formula & space group & system & method & ionization potential [eV] \\
\hline
triclinic Na$_3$SrEu$_2$BiSb$_2$(1$\bar{1}$0) surface & No. 2 & - & ML-r2SCAN+rVV10 & 2.38 \\
monoclinic KTlMn$_2$Cl$_6$(110) surface & No. 15 & - & ML-r2SCAN+rVV10 & 6.57 \\
triclinic LaBi$_{22}$MoAs$_8$Se$_{24}$(112) surface & No. 1 & - & ML-r2SCAN+rVV10 & 4.51 \\
Ba3Ti2O7 & I4/mmm & (001) surface & ML-r2SCAN meta-GGA & 3.25 \\
tetragonal BaEuCu$_2$S$_2$F$_2$(001) surface & No. 99 & - & ML-r2SCAN meta-GGA & 1.77 \\
BiCdS2Cl & Pnma & (012) surface & ML-r2SCAN meta-GGA & 6.37 \\
Tl2PbSnBr2Cl4 & P21/c & (100) surface & ML-r2SCAN+rVV10 & 5.95 \\
orthorhombic CaPbAl$_4$O$_8$(130) surface & No. 44 & - & ML-DFT (PBEsol) & 5.70 \\
monoclinic BaYAgS$_3$(001) surface & No. 11 & - & ML-r2SCAN+rVV10 & 5.08 \\
Fe3ScO6 & C2/c & (110) surface & ML-r2SCAN+U+rVV10 & 6.13 \\
monoclinic Cs$_2$KBiCl$_6$(001) surface & No. 14 & - & ML-r2SCAN+rVV10 & 6.29 \\
monoclinic SrCoRuO$_5$(010) surface & No. 14 & - & ML-r2SCAN meta-GGA & 4.73 \\
tetragonal LiCaPO$_4$(100) surface & No. 82 & - & ML-r2SCAN meta-GGA & 7.22 \\
triclinic In$_3$Ga$_3$Sb$_2$P$_4$(101) surface & No. 1 & - & ML-r2SCAN meta-GGA & 5.13 \\
rhombohedral As$_2$SeTe$_2$(0001) surface & No. 166 & - & ML-r2SCAN+rVV10 & 5.07 \\
rhombohedral Al$_7$O$_3$N$_5$(0001) surface & No. 160 & - & ML-r2SCAN meta-GGA & 6.50 \\
monoclinic C$_{12}$H$_8$Cl$_4$N$_2$(111) surface & No. 15 & - & ML-r2SCAN+rVV10 & 5.92 \\
orthorhombic Li$_2$NiO$_2$(150) surface & No. 71 & - & ML-r2SCAN meta-GGA & 3.68 \\
monoclinic Bi$_3$Sb$_5$Te$_3$Se$_9$(001) surface & No. 11 & - & ML-r2SCAN+rVV10 & 5.54 \\
Al4Ge9SiO26 & P-1 & (010) surface & ML-r2SCAN+rVV10 & 7.98 \\
tetragonal Sr$_3$O(CO$_4$) & No. 140 & (112) face & ML-r2SCAN meta-GGA & 3.27 \\
triclinic SrHgAs$_2$O$_7$(001) surface & No. 2 & - & ML-r2SCAN meta-GGA & 6.97 \\
Ca3AsN & Pm-3m & (110) surface & ML-r2SCAN meta-GGA & 1.87 \\
hexagonal RbMgCl$_3$(10$\bar{1}$0) surface & No. 194 & - & ML-r2SCAN+rVV10 & 6.63 \\